Estimates, from a fitted model

Columns: ML-estimated bulk modulus [GPa]; ML-estimated mean atomic volume [Å³]
CaMg(RuS3)2 = 80 18.2
LiV2InO7 = 65 13.1
LiDyGe2O6 = 100 12.3
V2CrF6 = 78 12.4
SrMgO2 = 110 13.4
Rb3SiTe3 = 14 40